Estimates for ideal, clean interfaces

compound; method; remark; work of separation [J/m²]
I4/m Nb5Se4(110) on Pnma BaI2(101); estimated r2SCAN+rVV10; this method failed a lab check: work of separation; 0.6
Ta₂C(01-11) [P-3m1]/TiSi₂(010) [Fddd]; estimated r2SCAN+rVV10; -; 3.3
YGe₃(021) [Cmcm]/Pt(110) [Fm-3m]; estimated r2SCAN+rVV10; -; 4.3
Cu₂O(110) [Pn-3m]/ScVO₄(100) [I4₁/amd]; estimated r2SCAN+rVV10; -; 1
Cmcm CsCuO(110) on R-3 CaPdF6(01-12); estimated r2SCAN+rVV10; -; 1.1
CuPd(110) bonded to LaInO₃(001); estimated r2SCAN+rVV10; this method failed a lab check: a work of adhesion's change between two substrates; 1.6
V₃S(100) [I-42m]/GaN(100) [F-43m]; estimated r2SCAN+rVV10; this method failed a lab check: work of separation; 4.7
Pt(100) [Fm-3m]/TiS₃(10-1) [P2₁/m]; estimated r2SCAN+rVV10; this method failed a lab check: work of separation; 2
Sr₃GeO(100) [Pnma]/La₂O₂Se(0001) [P-3m1]; estimated r2SCAN+rVV10; -; 0.6
Y(0001) on NiSi2(111) (fluorite structure); estimated r2SCAN+rVV10; this method has passed no lab check, and failed one on pairs that react; 3
SrAg₅(0001) [P6/mmm]/CrCl₃(0001) [R-3]; estimated r2SCAN+rVV10; this method failed a lab check: work of separation; 0.4
Zn(0001) bonded to La₂SiO₅(100); estimated r2SCAN+rVV10; this method failed a lab check: a work of adhesion's change between two substrates; 0.8
Im-3m W(100) on Cmcm TiSi2(010); estimated r2SCAN+rVV10; -; 5.1
Pt₂Te₃(0001) [R-3m]/SrZnO₂(001) [Pnma]; estimated r2SCAN+rVV10; this method failed a lab check: work of separation; 0.6
ZrTe₅(010) [Cmcm]/CuAu(110) [P4/mmm]; estimated r2SCAN+rVV10; -; 0.9
HfC(100) [Fm-3m]/LaMg(100) [Pm-3m]; estimated r2SCAN+rVV10; -; 1.8
In(101) [I4/mmm]/Ti₃Al(0001) [P6₃/mmc]; estimated r2SCAN+rVV10; -; 2.5
YH₂(111) [Fm-3m]/AgI(110) [F-43m]; estimated r2SCAN+rVV10; this method failed a lab check: work of separation; 1
Ag₂F(10-10) [P-3m1]/Zr(10-11) [P6₃/mmc]; estimated r2SCAN+rVV10; -; 3.8
MoS₂(0001) [P6₃/mmc]/Ag₂BaS₂(0001) [P-3m1]; estimated r2SCAN+rVV10; -; 0.5
Pnma Ir2Si(001) on Pm-3m MgPd(110); estimated r2SCAN+rVV10; -; 3.1
Fm-3m CoSi2(110) on Fm-3m Xe(111); estimated r2SCAN+rVV10; this method failed a lab check: work of separation; 0.3
TiW(100) [Fd-3m] [bcc (100)]/PdHg(111) [P4/mmm]; estimated r2SCAN+rVV10; -; 3.7
ZrIr₃(111) [Pm-3m]/La₄Ti₃O₁₂(01-12) [R-3]; estimated r2SCAN+rVV10; this method failed a lab check: work of separation; 1.9